Surrogate-model predictions for known or invented materials (not calculations).

Q: What does ML-RPBE give for the (111) surface of TiRu4Cu (F-43m)?
A: The *CH₃ adsorption energy ΔE from RPBE is 0.4 eV.

Q: What does an ML model of the study of adsorption in HSE06 (starting from r2SCAN's structures) give for the (10-1) surface of Ti2VC2 (C2/c)?
A: The E_ads(S) from HSE06 is -3.7 eV.

Q: What does an ML model of the study of adsorption in HSE06+D4 (starting from r2SCAN+rVV10's structures) give for Cd₄TeSe₃(202̄1) surface (#143)?
A: The energy of adsorption of oxygen from D4-corrected HSE06 is 2.3 eV.

Q: What does ML-r²SCAN give for V₂Si₃As(001) surface (#129)?
A: The meta-GGA (r2SCAN) adsorption energy for *O is 1.0 eV.

Q: What does ML-RPBE give for the (010) surface of Ba2CaIr3O12 (Pc)?
A: The E_ads(H) from RPBE is -1.8 eV.

Task: estimate the ML-RPBE result for the (210) surface of CaPt3Al5 (Pnma).
Answer: *CO adsorption energy ΔE from RPBE -0.7 eV

Q: What does ML-RPBE give for Fe₅Ga(010) surface (#65)?
A: The E_ads(C) from RPBE is 1.1 eV.

Q: What does an ML model of the study of adsorption in HSE06+D4 (starting from r2SCAN's structures) give for Ti₂ReZn(110) surface (#225)?
A: The energy of adsorption of hydrogen from D4-corrected HSE06 is -1.4 eV.

Task: estimate the ML-r²SCAN result for the (001) surface of CaInPtBi2 (C2/m).
Answer: meta-GGA (r2SCAN) adsorption energy for *O 0.0 eV

Q: What does ML-BEEF-vdW, on RPBE's structures give for ZrAl₂FeC₄(114) surface (#71)?
A: The CO adsorption energy (BEEF-vdW) is -1.4 eV.

Q: What does ML-r²SCAN give for Mg₂Hf₃Cu(110) surface (#129)?
A: The meta-GGA (r2SCAN) adsorption energy for *N is -3.0 eV.

Task: estimate the ML-RPBE result for Zr₂S₃(001) surface (#12).
Answer: E_ads(S) from RPBE -1.0 eV